Properties predicted by machine learning for materials that may not exist

Calculations on a Mg monovacancy in Mg4Te3Se (space group Pm-3m) (in the growth limit that most favours this defect) with ML-r2SCAN+rVV10 with HSE06 band edges (remark: further charges may be stable) yield a formation energy for EF in the middle of the band gap of 0.46 eV.

With ML-r2SCAN with HSE06 band edges, we obtain for Si on the Al site in Ca3Al2P4 (space group C2/c) (in the growth limit that most favours this defect) (remark: further charges may be stable) a formation energy for EF in the middle of the band gap of 0.57 eV.

With an ML model of the study of a defect (r2SCAN+rVV10, against HSE06's band edges), we obtain for O on the Se site in HgZn3Se4 (space group Pmn2_1) (remark: further charges may be stable) a defect formation energy at mid-gap under the most favorable growth conditions of 1.00 eV.

With ML-r2SCAN+rVV10 with HSE06 band edges, we obtain for Ba on K's site in K3BAs2 (space group C2/c) (in the growth that favours it most) (remark: further charges may be stable) a formation energy for EF in the middle of the band gap of 0.65 eV.